Surrogate-model predictions

Q: What does surrogate r2SCAN+rVV10 give for Pmmn TaNi3(001) on C2/c LaNbO4(110) (remark: this method failed a lab check: work of separation)?
A: The work of separation is 1.17 J/m^2.

Task: estimate the surrogate r2SCAN+rVV10 result for FeNi₃(100)/BaCu₂S₂(001) (remark: this method failed a lab check: work of separation).
Answer: work of separation 2.9 J/m^2

Task: estimate the surrogate r2SCAN+rVV10 result for VNi₃(001)/Nb₄N₅(100).
Answer: work of separation 3.67 J/m^2

Task: estimate the surrogate r2SCAN+rVV10 result for Pnma NiSi(001) on I41/a HfGeO4(001) (remark: this method failed a lab check: work of separation).
Answer: work of separation 1.33 J/m^2

Task: estimate the surrogate r2SCAN+rVV10 result for Im-3m Mo(111) on P63/mmc Hf(10-11).
Answer: work of separation 4.31 J/m^2

Task: estimate the surrogate r2SCAN+rVV10 result for R-3m RbSmO2(0001) on F-43m BN(110).
Answer: work of separation 0.43 J/m^2

Task: estimate the surrogate r2SCAN+rVV10 result for Ta₃B₂(110)/Hf₂Ge(101).
Answer: work of separation 4.36 J/m^2

Q: What does surrogate r2SCAN+rVV10 give for strontium molybdate (001)/CaZnF₄(001)?
A: The work of separation is 1.14 J/m^2.

Task: estimate the surrogate r2SCAN+rVV10 result for titanium(0001)/magnesium scandium sulfide (110) (remark: this method failed a lab check: work of separation).
Answer: work of separation 2.23 J/m^2

Task: estimate the surrogate r2SCAN+rVV10 result for Nb₃B₂(100)/zinc metavanadate (001) (remark: this method failed a lab check: work of separation).
Answer: work of separation 2.35 J/m^2

Q: What does surrogate r2SCAN+rVV10 give for platinum manganese (101)/InSbS₃(001) (remark: this method failed a lab check: work of separation)?
A: The work of separation is 1.37 J/m^2.

Task: estimate the surrogate r2SCAN+rVV10 result for osmium(0001)/Ba₂ZnN₂(110) (remark: this method failed a lab check: work of separation).
Answer: work of separation 2.17 J/m^2

Q: What does surrogate r2SCAN+rVV10 give for P-3m1 Ag2BaS2(0001) on R-3 NiTiO3(0001)?
A: The work of separation is 1.16 J/m^2.

Q: What does surrogate r2SCAN+rVV10 give for TmMg(110)/palladium(110)?
A: The work of separation is 4.65 J/m^2.

Task: estimate the surrogate r2SCAN+rVV10 result for MgAg(100)/SiC₂N₄(100) (remark: this method failed a lab check: work of separation).
Answer: work of separation 1.58 J/m^2

Q: What does surrogate r2SCAN+rVV10 give for niobium-germanium(110)/PdCoO₂(011̄2)?
A: The work of separation is 3.45 J/m^2.